1. Y$_2$TiN$_2$ (R-3m): ML-r²SCAN bulk modulus 116 GPa
2. monolayer InSe on AuIn2(111): ML-r2SCAN+rVV10 unrelaxed work of separation 0.34 J/m²